Fm-3m NbN(100) on R-3m Bi2Te3(0001) | ML-r2SCAN+rVV10 with HSE06 band edges (remark: this method failed a lab check) | n-type Schottky barrier height: -1.0 eV
WC(10-10)/hexagonal GaN(10-10) Schottky contact | ML-r2SCAN+rVV10 with HSE06 band edges (remark: this method failed a lab check) | n-type Schottky barrier height: 1.0 eV
Nb3Al2C(100)/GeS(001) Schottky contact | ML-r2SCAN+rVV10 with HSE06 band edges (remark: this method failed a lab check) | n-type Schottky barrier height: 1.1 eV
HfB2(10-11)/CoSb3(110) Schottky contact | ML-r2SCAN+rVV10 with HSE06 band edges (remark: this method failed a lab check) | n-type Schottky barrier height: 0.6 eV
Pnma PdSi(011) on R-3m RbLaSe2(10-14), fit 2 | ML-r2SCAN+rVV10 with HSE06 band edges (remark: this method failed a lab check) | n-type Schottky barrier height: 1.0 eV
Ti3AlN(100)/BaZrO3(100) Schottky contact | ML-r2SCAN+rVV10 with HSE06 band edges (remark: this method failed a lab check) | n-type Schottky barrier height: 0.8 eV
TiAl(101)/MgMoO4(110) Schottky contact | ML-r2SCAN+rVV10 with HSE06 band edges (remark: this method failed a lab check) | n-type Schottky barrier height: 0.8 eV
Ni2Si(100)/Al6Ge5(10-11) Schottky contact | ML-r2SCAN+rVV10 with HSE06 band edges (remark: this method failed a lab check) | n-type Schottky barrier height: 0.6 eV
ScSi(001)/ZnSiN2(010) Schottky contact | ML-r2SCAN+rVV10 with HSE06 band edges (remark: this method failed a lab check) | n-type Schottky barrier height: 2.1 eV
Cmcm ScGe2(010) on R-3c LaAlO3(01-12) | ML-r2SCAN+rVV10 with HSE06 band edges (remark: this method failed a lab check) | n-type Schottky barrier height: 1.9 eV
TiN(100)/HoAuSn(110) Schottky contact | ML-r2SCAN+rVV10 with HSE06 band edges (remark: this method failed a lab check; 4f levels left out) | n-type Schottky barrier height: 0.3 eV
P63/mcm Zr5Si3(10-10) on Fd-3m ZnGa2O4(110) | ML-r2SCAN+rVV10 with HSE06 band edges (remark: this method failed a lab check) | n-type Schottky barrier height: 0.4 eV
Pt3Ge2(100)/Cu2HgGeS4(110) Schottky contact | ML-r2SCAN+rVV10 with HSE06 band edges (remark: this method failed a lab check) | n-type Schottky barrier height: 0.4 eV
RuB2(001)/NaInSe2(10-14) Schottky contact | ML-r2SCAN+rVV10 with HSE06 band edges (remark: this method failed a lab check) | n-type Schottky barrier height: 0.1 eV
HfSi(110)/YTaO4(001) Schottky contact | ML-r2SCAN+rVV10 with HSE06 band edges (remark: this method failed a lab check) | n-type Schottky barrier height: 1.1 eV
NbSb2(001)/SrAgP(0001) Schottky contact, lattice match 3 | ML-r2SCAN+rVV10 with HSE06 band edges (remark: this method failed a lab check) | n-type Schottky barrier height: 0.9 eV
Mo2GaC(0001)/Na3OCl(100) Schottky contact | ML-r2SCAN+rVV10 with HSE06 band edges (remark: this method failed a lab check) | n-type Schottky barrier height: 0.3 eV
TiSi2(021) (Cmcm)/BaSnF6(11-20) Schottky contact | ML-r2SCAN+rVV10 with HSE06 band edges (remark: this method failed a lab check) | n-type Schottky barrier height: 1.1 eV
Pd(111)/Mg3Sb2(0001) Schottky contact | ML-r2SCAN+rVV10 with HSE06 band edges (remark: this method failed a lab check) | n-type Schottky barrier height: 0.1 eV
CuAu(101)/GaAs(110) Schottky contact | ML-r2SCAN+rVV10 with HSE06 band edges (remark: this method failed a lab check) | n-type Schottky barrier height: 0.7 eV
Fd-3m LaRu2(111) on R3m InSe(0001) | ML-r2SCAN+rVV10 with HSE06 band edges (remark: this method failed a lab check) | n-type Schottky barrier height: 0.4 eV
CuS2(100)/Pb2OClF(001) Schottky contact | ML-r2SCAN+rVV10 with HSE06 band edges (remark: this method failed a lab check) | n-type Schottky barrier height: 1.6 eV
Ti3AlC(100)/Ca2PI(10-14) Schottky contact | ML-r2SCAN+rVV10 with HSE06 band edges (remark: this method failed a lab check) | n-type Schottky barrier height: 0.4 eV
CoAl(110)/CaSO4(010) Schottky contact | ML-r2SCAN+rVV10 with HSE06 band edges (remark: this method failed a lab check) | n-type Schottky barrier height: 3.6 eV
Pm-3m ZrIr3(111) on P63/mmc AgAlO2(11-20) | ML-r2SCAN+rVV10 with HSE06 band edges (remark: this method failed a lab check) | n-type Schottky barrier height: 0.9 eV
Al(111)/CaGa2As2(10-14) Schottky contact, lattice match 2 | ML-r2SCAN+rVV10 with HSE06 band edges (remark: this method failed a lab check) | n-type Schottky barrier height: 0.8 eV
Ag2F(10-10)/LaLuO3(100) Schottky contact | ML-r2SCAN+rVV10 with HSE06 band edges (remark: this method failed a lab check) | n-type Schottky barrier height: 4.6 eV
P-6m2 NbN(10-10) on Pnma MoO3(100) | ML-r2SCAN+rVV10 with HSE06 band edges (remark: this method failed a lab check) | n-type Schottky barrier height: 0.3 eV
TaIr3(100)/AgCuS(010) Schottky contact | ML-r2SCAN+rVV10 with HSE06 band edges (remark: this method failed a lab check) | n-type Schottky barrier height: 0.5 eV
Al(100)/InGaP2(001) [zincblende (100)] Schottky contact, lattice match 4 | ML-r2SCAN+rVV10 with HSE06 band edges (remark: this method failed a lab check) | n-type Schottky barrier height: 1.0 eV
Pbcn FeAl3Si2(001) on P-1 HfZrO4(101) [baddeleyite (-101)] | ML-r2SCAN+rVV10 with HSE06 band edges (remark: this method failed a lab check) | n-type Schottky barrier height: 0.9 eV
Ta(110)/Te3SeO8(001) Schottky contact | ML-r2SCAN+rVV10 with HSE06 band edges (remark: this method failed a lab check) | n-type Schottky barrier height: 1.6 eV